Surrogate-model predictions

Formula	System	Theory	Charge-conserving binding energy for Sr_C(+2) + F_i(-1) → Sr_C–F_i(+1) [eV]
diamond	nearest-neighbor pair of interstitial F and a Sr atom occupying a C site	ML-HSE06	4.11